| crystal | symmetry | system | method | remark | result |
|---|---|---|---|---|---|
| Ag contact to Cd2SeTe(001) | - | - | ML-DFT (r2SCAN) | - | interface energy E_int 0.61 J/m^2 |
| Mn6Co3Sn3Rh2 | Imm2 | - | ML-PBEsol + spin-orbit coupling | - | ρ(300 K) 54 micro-ohm cm |
| AgZnPS4 | Pna21 | (100) face, from the bulk band edges | ML-DFT (r2SCAN) | - | VBM depth below vacuum 6.29 eV |
| NbS3 | P21/c | O on S's site, in the growth that favours it most | ML-r2SCAN+rVV10 with HSE06 band edges | further charges may be stable | formation energy ΔEf with the Fermi level at the center of the bandgap 1.28 eV |
| Cd2ZnTe3 | Cc | (010) face | ML-r2SCAN+rVV10 | - | VBM depth below vacuum 5.51 eV |
| SmB2O4Br | P4/mmm | - | ML-r2SCAN+rVV10 | 4f levels left out | predicted band-gap energy 4.59 eV |
| MnIr2 | C2/m | - | an ML model of the bands' velocities (r2SCAN, with PBEsol's spin-orbit correction) | - | intraband plasma energy at the r2SCAN level 3.38 eV |
| Mg2SnSe4 | Fd-3m | neutral Se vacancy, under selenium-rich conditions | ML-DFT (r2SCAN) | - | formation energy E_f 1.45 eV |
| a-Ti0.66Hf0.05Ge0.08S0.21 | - | - | ML-r2SCAN with HSE06's shift | a learned potential made the glass; this method failed a lab check | predicted Eg (Tauc) 3.07 eV |
| Na4PoO5 | P-1 | - | ML-hybrid DFT (HSE06) | - | predicted band-gap energy 2.77 eV |
| Er3ZrN4 | Cmmm | (010) surface | ML-DFT (r2SCAN) | - | surface energy γ 1.36 J/m^2 |
| HgSO4 (mercuric sulfate) | Pnma | (110) face, from the bulk band edges | ML-DFT (r2SCAN) | - | VBM depth below vacuum 7.99 eV |
| Hf(0001)–ML MoSe2 interface | - | - | ML-r2SCAN+rVV10 with HSE06 band edges | this method failed a lab check | ΦBn 0.76 eV |
| Cmcm Zr3AlN(001) on Immm Na2PtO2(001) | - | - | ML-r2SCAN+rVV10 with HSE06 band edges | this method failed a lab check | ΦBn 0.87 eV |
| Sr2BeBiP | P21/m | (100) surface, from the bulk band edges | ML-hybrid DFT (HSE06) | - | VBM depth below vacuum 3.17 eV |
| MgZrBi | P4/nmm | - | ML-DFT (r2SCAN) | - | formation enthalpy -0.37 eV per atom |